Estimated by a model fitted to DFT

Pmn21 AgCu2PS4(010) on R-3m NaScO2(0001) by ML-r2SCAN+rVV10 → separation work 0.43 J m⁻²
chromium antimonide (0001) grown on zinc telluride (111)B by ML-r2SCAN+rVV10 (remark: this method failed a lab check: work of separation) → separation work 1.07 J m⁻²
NdZn (100) grown on thorium mononitride (111) by ML-r2SCAN+rVV10 → separation work 2.45 J m⁻²
tetrapalladium sulfide (110) grown on molybdenum phosphide (10-11) by ML-r2SCAN+rVV10 → separation work 3.45 J m⁻²
sodium chloride (110) grown on rubidium bromide (110) by ML-r2SCAN+rVV10 → separation work 0.36 J m⁻²
interface between potassium (110) and Y-ended yttrium diboride (11−21) by ML-r2SCAN+rVV10 (remark: this method has passed no lab check, and failed one on pairs that react) → ideal work of separation (W_sep) 0.58 J m⁻²
Ti2GaC (0001) grown on V3Sb (111) by ML-r2SCAN+rVV10 → separation work 3.93 J m⁻²
LuRh2 (111) grown on MgBe2N2 (0001) by ML-r2SCAN+rVV10 (remark: this method failed a lab check: work of separation) → separation work 1.93 J m⁻²